Crystal  Space group  Functional  Remark  Predicted least direct gap [eV]
SmIn2Al3O9  P63cm  ML-HSE  4f levels left out  4.47